Estimates from a network trained on simulations for materials that may not exist (not first-principles results):

Calculations on amorphous Ta49Zr24Co16Si11 oxide with ML-r²SCAN+rVV10 (remark: a learned potential made the glass) yield a formation energy of -3.05 eV/atom.
With ML-r²SCAN+rVV10, we obtain for a-Hf0.52B0.31Zr0.17O1.845 (remark: a learned potential made the glass) a formation energy of -3.39 eV/atom.
With ML-r²SCAN+rVV10, we obtain for a-Ge0.82Al0.13Zn0.05O1.89 (remark: a learned potential made the glass) a formation energy of -1.87 eV/atom.
Calculations on amorphous Hf52B48 oxide with ML-r²SCAN+rVV10 (remark: a learned potential made the glass) yield a formation energy of -3.21 eV/atom.